Compound  Symmetry  Theory  Poisson ratio
cubic Co₇Zn  Fm3̄m  ML-r2SCAN  0.336
orthorhombic Sc₂Mo₄O₁₅  Pcca  ML-r2SCAN  0.206
Mo2Pt  I4/mmm  ML-r2SCAN  0.306
tetragonal La₂MnBi₂₄Rh₇  P4  ML-r2SCAN+rVV10  0.319
orthorhombic NiRh₄In₅  Pmmm  ML-r2SCAN  0.342
Y2V5Cu10O25  C2  ML-r2SCAN  0.323
monoclinic MgGaAl₃  P2₁/m  ML-r2SCAN  0.362
tetragonal La₂MgCu₃Sn₄  P4̄m2  ML-r2SCAN  0.291
orthorhombic La₂SbSi₂  Pbam  ML-r2SCAN  0.292
Zr6PdIn  Pm-3  ML-r2SCAN  0.322
tetragonal Ba₂Ir₃Mg₆  I4₁/amd  ML-r2SCAN  0.319
hexagonal SrCa₃Co₆Ni₂P₈  P6₃/mmc  ML-r2SCAN  0.233
orthorhombic SrSi₆O₈  Imm2  ML-r2SCAN  0.260
HfMn12  I4/mmm  ML-r2SCAN  0.141
monoclinic Mn₂CaS₃  Cc  ML-r2SCAN  0.365
tetragonal Ta₃Nb₂  I4/mmm  ML-r2SCAN  0.376
monoclinic Li₇H₁₂O₁₀SZn  Cc  ML-r2SCAN+rVV10  0.293
monoclinic SrGeP₃O₂N₅  P2₁/c  ML-r2SCAN  0.235
monoclinic Rb₂PdPt  P2₁/m  ML-r2SCAN  0.315
IrPd5  P-62m  ML-r2SCAN  0.373
rhombohedral La₃MgCu₈  R3m  ML-r2SCAN  0.368
tetragonal RaIF  P4/nmm  ML-r2SCAN+rVV10  0.278
GdAg12  I4/mmm  ML-r2SCAN  0.373
Ruddlesden–Popper Cs₂PbBr₄  -  ML-r2SCAN+rVV10  0.337
tetragonal TlAsP₂S₆  I4̄  ML-r2SCAN  0.296
hexagonal Nb₂Ni₃As  P6₃/mmc  ML-r2SCAN  0.286
tetragonal Ba₂Ca₂SbPO  I4mm  ML-r2SCAN+rVV10  0.234
Y10CuCd3  P63/mmc  ML-r2SCAN  0.285
trigonal AgHg₂O₆  P3̄1m  ML-r2SCAN  0.380
Pd6FeO8  Fm-3m  ML-r2SCAN  0.383
tetragonal La₂Pd₄AgCo₃  P4̄m2  ML-r2SCAN  0.378
Cu3AgC  Pm-3m  ML-r2SCAN  0.328